Estimates, from a fitted model

Caption: V<sub>2</sub>GdCsK<sub>2</sub>O<sub>8</sub> (P-3m1) unit cell. ML-estimated second-order elastic constant C11: 61 gigapascals.